{"formula": "ordered Ga0.5Al0.5S", "sg": "C2/m, monoclinic", "xc": "ML-r2SCAN+rVV10", "remark": "without LO-TO splitting", "highest optical phonon frequency at Γ [1/cm]": 497}
{"formula": "MgBr2(0001)/MgGeAs2(001)", "xc": "ML-r2SCAN+rVV10 with HSE06 band edges", "valence band offset ΔEv (positive if lower in MgGeAs2) [eV]": -2.9}
{"formula": "ZnY2As2Se", "sg": "R-3m, rhombohedral", "case": "Y-on-Zn antisite defect, in the growth that favours it most", "xc": "ML-r2SCAN+rVV10 with HSE06 band edges", "remark": "further charges may be stable", "defect formation energy at mid-gap [eV]": 1.4}
{"formula": "TaSmO4 (11-1) surface", "sg": "C2/c, monoclinic", "case": "from the bulk band edges", "xc": "ML-DFT-HSE06", "remark": "4f levels left out", "ionisation energy [eV]": 6.3}
{"formula": "amorphous Bi39Ca33B28 oxide", "xc": "ML-r2SCAN+rVV10", "remark": "a learned potential made the glass", "formation energy [eV/atom]": -2.3}
{"formula": "amorphous AlLaO3 on monolayer WSe2", "xc": "ML-r2SCAN with hybrid band edges", "remark": "a learned potential made the glass; this method failed a lab check", "CBO (barrier for electrons) [eV]": 2.6}
{"formula": "Fe3GaZrTm3Ge2 (0001) surface", "sg": "P6/mmm, hexagonal", "xc": "ML-BEEF-vdW, on RPBE's structures", "H adsorption energy (BEEF-vdW) [eV]": -0.9}
{"formula": "AlSiSe3", "sg": "P-31m", "case": "P on Se's site, in the growth that favours it most", "xc": "ML-r2SCAN+rVV10 with HSE06 band edges", "remark": "further charges may be stable", "defect formation energy at mid-gap [eV]": 1.3}
{"formula": "ZnIr2Ba", "sg": "R3, rhombohedral", "xc": "ML-DFT-r2SCAN", "shear modulus μ [GPa]": 31}
{"formula": "Fe3Si2P12", "sg": "Pbam, orthorhombic", "xc": "ML-DFT-r2SCAN", "compression modulus [GPa]": 143}
{"formula": "Bi4Ni4Hf3", "sg": "I-42m, tetragonal", "case": "substitutional Te on the Bi site", "xc": "ML-DFT-HSE06", "remark": "further charges may be stable", "E(+/0) - E_VBM [eV]": 0.5}
{"formula": "Si-Zn-B-Nb-O glass (cation ratio Si:Zn:B:Nb = 48:24:19:9)", "xc": "ML-DFT-r2SCAN", "remark": "a learned potential made the glass", "static dielectric constant": 6.1}
{"formula": "Zr-Al-W-O glass (cation ratio Zr:Al:W = 56:33:11)", "xc": "ML-r2SCAN+rVV10", "remark": "a learned potential made the glass", "mass per unit volume [g/cm^3]": 5.1}
{"formula": "BAuCa2", "sg": "Pmmn, orthorhombic", "xc": "ML-DFT-r2SCAN", "plasma frequency [eV]": 3.2}
{"formula": "Sr5SiGeSbAs5", "sg": "I-4, tetragonal", "xc": "ML-r2SCAN+rVV10", "formation energy per atom [eV/atom]": -1.0}
{"formula": "Si-Zr-Sr-Ti-O glass (cation ratio Si:Zr:Sr:Ti = 58:23:10:9)", "xc": "ML-r2SCAN+rVV10", "remark": "a learned potential made the glass", "mass per unit volume [g/cm^3]": 3.3}
{"formula": "Mo18Zr5S28", "sg": "Pbcm, orthorhombic", "xc": "ML-r2SCAN+rVV10", "static k value": 21}
{"formula": "ordered GeTe0.25S0.75", "sg": "R3m, rhombohedral", "xc": "ML-r2SCAN+rVV10", "average linear thermal expansion coefficient at 300 K [×10⁻⁶ K⁻¹]": 13}
{"formula": "SnCrF7", "sg": "P321, trigonal", "xc": "ML-DFT-HSE06", "optical dielectric constant": 2.3}
{"formula": "Sb2NiP (111) surface", "sg": "I4/mcm, tetragonal", "xc": "ML-RPBE", "RPBE ΔE_ads(*H) [eV]": 0.1}
{"formula": "Ir3CeB", "sg": "Pm-3m, cubic", "xc": "ML-DFT-r2SCAN", "predicted electronic band gap [eV]": 0.0}
{"formula": "single-layer SnS2 on a Sb(0001) electrode", "xc": "ML-r2SCAN+rVV10", "unrelaxed separation energy per unit area [J m-2]": 0.3}
{"formula": "Pd2La6SN", "sg": "P2_1/c, monoclinic", "xc": "ML-DFT-r2SCAN", "predicted electronic band gap [eV]": 0.0}
{"formula": "Mn3Si6O16", "sg": "P1, triclinic", "xc": "ML-r2SCAN+U", "effective mass of electrons [m_0]": 17}
{"formula": "CaSb2Ta2O9", "sg": "Cmc21", "case": "Ta vacancy", "xc": "ML-DD-RSH-CAM", "remark": "further charges may be stable", "E(0/-) - E_VBM [eV]": 1.6}
{"formula": "crystalline CdNb on amorphous ZrO2", "xc": "ML-DFT-r2SCAN", "remark": "a learned potential made the glass", "unrelaxed interfacial separation energy per unit area [J m-2]": 2.2}
{"formula": "Mn2Bi5", "sg": "C2/c", "xc": "ML-DFT-r2SCAN", "plasma frequency [eV]": 3.0}
{"formula": "Sr2Zr5P6O27", "sg": "P-1", "case": "at 300 K", "xc": "ML-DFT-r2SCAN", "phonon thermal conductivity of the isotopically pure crystal [W m-1 K-1]": 1.1}
{"formula": "La3Y3Ag6Sb8", "sg": "I-43d", "case": "at 300 K", "xc": "ML-DFT-r2SCAN", "phonon thermal conductivity of the isotopically pure crystal [W m-1 K-1]": 1.1}
{"formula": "MoK2O4", "sg": "Pmm2, orthorhombic", "xc": "ML-DFT-r2SCAN", "shear modulus μ [GPa]": 11}
{"formula": "Zr15.1Hf10.5Si7Sr6.2O41N20.2 glass", "xc": "ML-r2SCAN+rVV10", "remark": "a learned potential made the glass", "formation energy [eV/atom]": -2.8}
{"formula": "ScAg/InGaAs2(110)", "xc": "ML-r2SCAN with HSE06 band edges", "remark": "this method failed a lab check", "Schottky barrier height for electrons [eV]": -0.2}